Machine-learning estimates (not first-principles results)

We ran ML-r2SCAN+rVV10 on Sr₃Au₄As₂ (No. 12) and found that its reflectance at a wavelength of 650 nm is 43.1 %.
We ran ML-DFT (r2SCAN) on Pb₃Mg₂Al (No. 123) and found that its reflectance at a wavelength of 650 nm is 74.8 %.